# Properties predicted by machine learning for possibly hypothetical materials (not calculations)

Within ML-r2SCAN, YIr on AlGaN2(0001) is found to have a specific interface energy γ_i of 0.9 J m-2.
a HfGa3/InAlAs2 (110) Schottky contact was studied in ML-r2SCAN, where its specific interface energy γ_i equals 0.9 J m-2.
a TiRh3/GaAs (100) Schottky contact was studied in ML-r2SCAN, where its specific interface energy γ_i equals 0.4 J m-2.
Within ML-r2SCAN, LuB2 on Si(001), with segregated Y is found to have a specific interface energy γ_i of 0.9 J m-2.
a TaV2/In2AsP (110) Schottky contact was studied in ML-r2SCAN, where its specific interface energy γ_i equals -0.1 J m-2.
Within ML-r2SCAN, a Hf3Si2/ZnO (10-10) Schottky contact is found to have a specific interface energy γ_i of -2.0 J m-2.
a CuAl2/GaAs (110) Schottky contact was studied in ML-r2SCAN, where its specific interface energy γ_i equals 0.9 J m-2.
Within ML-r2SCAN, a V3Pt/InGaAs2 (110) Schottky contact is found to have a specific interface energy γ_i of 1.0 J m-2.
an Yb3Ge5/GaP (100) Schottky contact was studied in ML-r2SCAN, where its specific interface energy γ_i equals 0.1 J m-2.
Within ML-r2SCAN, a Cu2As/Ga2AsP (001) Schottky contact is found to have a specific interface energy γ_i of 0.6 J m-2.
a MoNi3/β-Ga2O3 (001) Schottky contact was studied in ML-r2SCAN, where its specific interface energy γ_i equals 2.1 J m-2.
Within ML-r2SCAN, a LaC2/Cd2SeTe (001) Schottky contact is found to have a specific interface energy γ_i of -1.1 J m-2.
TiGe2 on 4H-SiC(0001) was studied in ML-r2SCAN, where its specific interface energy γ_i equals 1.6 J m-2.
a Ti3Ga/6H-SiC (0001) Schottky contact was studied in ML-r2SCAN, where its specific interface energy γ_i equals 0.4 J m-2.
Within ML-r2SCAN, a VPt/Ga2AsSb (001) Schottky contact is found to have a specific interface energy γ_i of 0.8 J m-2.
a Sn/ZnO (000-1) Schottky contact was studied in ML-r2SCAN, where its specific interface energy γ_i equals 0.7 J m-2.
Within ML-r2SCAN, a HfGa3/O-terminated diamond (100) Schottky contact is found to have a specific interface energy γ_i of -3.5 J m-2.
Within ML-r2SCAN, a LaPt5/BeTe (001) Schottky contact is found to have a specific interface energy γ_i of 0.3 J m-2.
a Ta2AlC/diamond (110) Schottky contact was studied in ML-r2SCAN, where its specific interface energy γ_i equals 3.1 J m-2.
a Ti3Sb/AlSb (110) Schottky contact was studied in ML-r2SCAN, where its specific interface energy γ_i equals 0.6 J m-2.
Within ML-r2SCAN, an InP3/ZnS (001) Schottky contact is found to have a specific interface energy γ_i of 0.8 J m-2.
Within ML-r2SCAN, a ZrB12/GaN (000-1) Schottky contact is found to have a specific interface energy γ_i of 0.7 J m-2.
Within ML-r2SCAN, NbRh3 on BAs(001) is found to have a specific interface energy γ_i of 1.0 J m-2.
a WGe2/InGaAs2 (001) Schottky contact was studied in ML-r2SCAN, where its specific interface energy γ_i equals 1.3 J m-2.